Machine-learning estimates for possibly hypothetical materials (not simulated directly):

crystal; method; remark; work of separation (WoS) [J/m2]
Fd-3m YIr2(110) on Cc Cu2GeS3(010); ML-r2SCAN+rVV10; this method failed a lab check; 2.60
PdCu3(100)/cubic CdSe(110); ML-r2SCAN+rVV10; this method failed a lab check; 1.51
InP(110)/AgGaS2(101); ML-r2SCAN+rVV10; this method failed a lab check; 0.75
Pm-3m FeRh(100) on I41/amd HfSiO4(110); ML-r2SCAN+rVV10; this method failed a lab check; 1.35